Task: estimate the ML-r2SCAN+rVV10 shifted to the HSE06 gap result for C6H24F6N2O2V (C2/m).
Answer: refractive index in the long-wavelength limit 1.504

Task: estimate the ML-r2SCAN meta-GGA result for BiPtSe (bismuth platinum selenide) (#198).
Answer: elastic tensor component C11 154 GPa